orthorhombic BaBeSe3Zn (space group Cmcm, No. 63)
functional: ML-r2SCAN and r2SCAN+rVV10
electronic dielectric constant: 5.85

R-3m RbNdSe2(10-14) on P-62m Pt2Ge(10-10)
functional: ML-r2SCAN+rVV10
remark: this method failed a lab check
separation work: 1.27 J m⁻²

Mg4ZnS5 (space group I-4m2), (001) surface, from the bulk band edges
functional: ML-DFT (r2SCAN)
ionisation energy: 6.55 eV

a-Si15Ga9S76
functional: an ML model of a learned potential
mass density ρm: 2.00 g/cc